In place of calculations or measurements, all entries below give a machine-learned model's estimate of what the named method would yield. Some random noise has been added.

ML-predicted HSE06 puts the pair binding energy for a single Mn interstitial as a nearest neighbour of one Hf atom in an interstitial position in Si (Fd-3m) (remark: all defects neutral) at 1.60 eV.
What does ML-predicted HSE06 give for the capture energy (drop in energy on adding one neutral interstitial to the neutral cluster) of the Hf interstitial added to a dopant-vacancy complex of composition S2V in Si? 2.78 eV.
If you need the binding energy of the added interstitial for the N interstitial attached to a dopant-vacancy complex of composition Ga3V in germanium (remark: all defects neutral), ML-predicted HSE06 gives 4.66 eV.
Next is the defect in Si made by adding the Pt_i defect to a vacancy whose nearest neighbours include four Sn, where ML-predicted HSE06 puts the incremental binding energy (separate cluster and interstitial minus the combined complex, all neutral) at 1.3 eV.
We report the ML-predicted HSE06 binding energy (neutral pair relative to its separate neutral parts, positive if bound) for SiGe containing interstitial O and a single H atom replacing Ge as nearest neighbours as about 2.6 eV.
In the case of silicon containing an interstitial Mo atom attached to a cluster of four Ge substituted next to a vacancy, the sequential binding energy (energy with which the preformed neutral cluster holds one further neutral interstitial) from ML-predicted HSE06 is 2.5 eV.
